Machine-learning estimates for possibly hypothetical materials (not calculations):

We ran ML-r²SCAN on the (100) surface of InTa3O9 (space group P2_1/m) and found that its valence band maximum below the vacuum level is 7.49 eV. When the (101) surface of Sr2SiS4 (space group Pnma) is calculated with ML-r²SCAN, the valence band maximum below the vacuum level is 4.86 eV. When the (110) surface of Cs2AgGdBr6 (space group Fm-3m) is calculated with ML-r²SCAN, the valence band maximum below the vacuum level is 6.56 eV. We ran ML-r2SCAN+rVV10 on the (001) surface of BaPdO3 (space group Pnma) and found that its valence band maximum below the vacuum level is 5.03 eV. We ran ML-r2SCAN+rVV10 on the (10-10) surface of Na4SrBr6 (space group R-3c) and found that its valence band maximum below the vacuum level is 6.52 eV. We ran ML-r²SCAN on the (001) surface of La3Y2Sc6Bi5O24 (space group P4/mmm) and found that its valence band maximum below the vacuum level is 5.06 eV. We ran ML-r2SCAN+rVV10 on the (112) surface of FrAuCl4 (space group C2/c) and found that its valence band maximum below the vacuum level is 7.22 eV. When the (110) surface of LaSBr (space group Pccn) is calculated with ML-r²SCAN, the valence band maximum below the vacuum level is 6.45 eV. When the (41-50) surface of La3CdAlS7 (space group P6_3) is calculated with ML-r2SCAN+rVV10, the valence band maximum below the vacuum level is 5.59 eV. We ran ML-r2SCAN+rVV10 on the (10-14) surface of CaHgTe2 (space group R-3m) and found that its valence band maximum below the vacuum level is 5.20 eV. We ran ML-r²SCAN on the (10-11) surface of BaAgP (space group P6_3/mmc) and found that its valence band maximum below the vacuum level is 2.43 eV. When the (001) surface of chalcopyrite LiGaSe2 is calculated with ML-r²SCAN, the valence band maximum below the vacuum level is 6.07 eV. We ran ML-r2SCAN+rVV10 on the (211) surface of Tl2SnTeS4 (space group I4/mcm) and found that its valence band maximum below the vacuum level is 5.25 eV. We ran ML-r2SCAN+rVV10 on the (10-1) surface of Rb2HfS3 (space group C2/m) and found that its valence band maximum below the vacuum level is 4.58 eV. We ran ML-r²SCAN on the (110) surface of La3HO4 (space group I-42m) and found that its valence band maximum below the vacuum level is 4.53 eV. We ran ML-r2SCAN+U+rVV10 on the (210) surface of I2Ti5O11 (space group Fm-3m) and found that its valence band maximum below the vacuum level is 6.16 eV. We ran ML-r²SCAN on the (112) surface of Li8Te3S (space group I4/mmm) and found that its valence band maximum below the vacuum level is 4.68 eV. When the (0001) surface of Na2InSbS4 (space group R-3m) is calculated with ML-r²SCAN, the valence band maximum below the vacuum level is 3.17 eV. When the (100) surface of B3S4Cl8F3 (space group Cmmm) is calculated with ML-r2SCAN+rVV10, the valence band maximum below the vacuum level is 6.77 eV. We ran ML-r²SCAN on the (0001) surface of KNdS2 (space group R-3m) (remark: 4f levels left out) and found that its valence band maximum below the vacuum level is 2.42 eV. When the (110) surface of NaNO3 (space group P4_332) is calculated with ML-r2SCAN+rVV10, the valence band maximum below the vacuum level is 6.60 eV. When the (100) surface of GaPO4 (space group I-4m2) is calculated with ML-r²SCAN, the valence band maximum below the vacuum level is 8.50 eV. We ran ML-r²SCAN on the (111) surface of HgCuO2 (space group P4/mmm) and found that its valence band maximum below the vacuum level is 5.44 eV. We ran ML-r²SCAN on the (013) surface of HgZnSeS (space group I2_12_12_1) and found that its valence band maximum below the vacuum level is 5.89 eV.